# Predictions of a model fitted to DFT (not calculations)

With ML-r2SCAN, we obtain for the S_Ga + Ga_S antisite pair in AgZn2GaS4 [I-42m] (charge: 0) an energy cost of swapping two nearby atoms of 5.5 eV.

With ML-r2SCAN+U, we obtain for the V–Al antisite pair in Al3VO6 [C2/m] (charge: 0) an energy cost of swapping two nearby atoms of 0.7 eV.

With ML-r2SCAN, we obtain for the Sr_Sc + Sc_Sr antisite pair in ScSr3 [Pm-3m] (charge: 0) an energy cost of swapping two nearby atoms of 0.5 eV.

With ML-r2SCAN, we obtain for the Sc_Ag + Ag_Sc antisite pair in LiSc2Ag [F-43m] (charge: 0) an energy cost of swapping two nearby atoms of 1.5 eV.

With ML-r2SCAN, we obtain for the Al_Ta + Ta_Al antisite pair in Ta3Al [Pm-3n] (charge: 0) an energy cost of swapping two nearby atoms of -0.1 eV.

Calculations on the As_Te + Te_As antisite pair in As2Te2S [R-3m] (charge: 0) with ML-r2SCAN+rVV10 yield an energy cost of swapping two nearby atoms of 0.7 eV.

With ML-r2SCAN, we obtain for the Re_Ag + Ag_Re antisite pair in Re2Ag3 [Immm] (charge: 0) an energy cost of swapping two nearby atoms of 1.9 eV.

With ML-r2SCAN, we obtain for Sr and Ni on each other's sites in SrCaNi3 [P-3m1] (charge: 0) an energy cost of swapping two nearby atoms of 3.0 eV.

With ML-r2SCAN, we obtain for Ga and Ni on each other's sites in TiGa2Fe2Ni5P3 [P-62m] (charge: 0) an energy cost of swapping two nearby atoms of 1.4 eV.

Calculations on the Li_Sb + Sb_Li antisite pair in Li7SbO6 [R3] (charge: 0) with ML-r2SCAN yield an energy cost of swapping two nearby atoms of 3.0 eV.

Calculations on Mg and Sc on each other's sites in Sc3MgRu2 [P4/mmm] (charge: 0) with ML-r2SCAN yield an energy cost of swapping two nearby atoms of 1.0 eV.

Calculations on the B_Pt + Pt_B antisite pair in Sc2Zn5PtB2 [P4/mbm] (charge: 0) with ML-r2SCAN yield an energy cost of swapping two nearby atoms of 1.7 eV.

With ML-r2SCAN, we obtain for the Se_S + S_Se antisite pair in Y3Se2S [Immm] (charge: 0) an energy cost of swapping two nearby atoms of 0.1 eV.

Calculations on the Mn_Zr + Zr_Mn antisite pair in Zr3Mn5InNO [P-42m] (charge: 0) with ML-r2SCAN yield an energy cost of swapping two nearby atoms of 1.5 eV.

Calculations on As and Si on each other's sites in CaSiAs2 [I-42d] (charge: 0) with ML-r2SCAN+rVV10 yield an energy cost of swapping two nearby atoms of 1.8 eV.

Calculations on the Bi_Pt + Pt_Bi antisite pair in Pd3PtBi2 [Immm] (charge: 0) with ML-r2SCAN yield an energy cost of swapping two nearby atoms of 1.4 eV.

With ML-r2SCAN, we obtain for the S_Cd + Cd_S antisite pair in CdS [R3m] (charge: 0) an energy cost of swapping two nearby atoms of 5.8 eV.

Calculations on the Ga_Sn + Sn_Ga antisite pair in GaSnSe2 [P4/mmm] (charge: 0) with ML-r2SCAN+rVV10 yield an energy cost of swapping two nearby atoms of -0.1 eV.

With ML-r2SCAN, we obtain for the Ca_Pd + Pd_Ca antisite pair in SrCa2Pd9 [R-3m] (charge: 0) an energy cost of swapping two nearby atoms of 1.6 eV.

With ML-r2SCAN, we obtain for the In_Sc + Sc_In antisite pair in Sc3InFe [Pm-3m] (charge: 0) an energy cost of swapping two nearby atoms of 1.7 eV.

Calculations on the Pd_Cu + Cu_Pd antisite pair in La2PdCu3 [Pmm2] (charge: 0) with ML-r2SCAN yield an energy cost of swapping two nearby atoms of 0.1 eV.

Calculations on the Ca_Sr + Sr_Ca antisite pair in Sr4CaV2O6S2 [P-4m2] (charge: 0) with ML-r2SCAN yield an energy cost of swapping two nearby atoms of 0.1 eV.

Calculations on the Mg_Zr + Zr_Mg antisite pair in MgZrMoO6 [P42nm] (charge: 0) with ML-r2SCAN yield an energy cost of swapping two nearby atoms of 0.1 eV.

Calculations on Ag and Bi on each other's sites in AgBi6S9 [C2/m] (charge: 0) with ML-r2SCAN+rVV10 yield an energy cost of swapping two nearby atoms of -0.1 eV.